CaAg2TiS4 [No. 121] by ML-DFT (r2SCAN) -> me* in the ab plane 1.36 m₀